Properties predicted by machine learning for materials that may not exist (not calculations).

Formula	Symmetry	Functional	Electronic polarizability [Å³ per formula unit]
Na4Li2Hg3Se6	P4/nmm, no. 129	ML-r2SCAN and r2SCAN+rVV10	47.7
BeSn(BO3)2	Pmna, no. 53	ML-HSE06	9.0
Mg2MnVO4	P2/m, no. 10	ML-HSE06	9.2
CsAlGeO4	Pna21	ML-r2SCAN	10.2